Crystal	Functional	Remark	Work of separation [J/m²]
orthorhombic Cu3Al(100) deposited on cubic Sr3SnO(111)	ML-r2SCAN+rVV10	this method failed a lab check	2.09
tetragonal InBi(001) deposited on cubic Lu2O3(110)	ML-r2SCAN+rVV10	this method failed a lab check	0.46